Predictions of a model fitted to DFT for possibly hypothetical materials

With ML-DFT-r2SCAN, we obtain for ordered Sc6Al0.5Ga0.5Pt5 in #12 a reflectance (550 nm) of 45 %.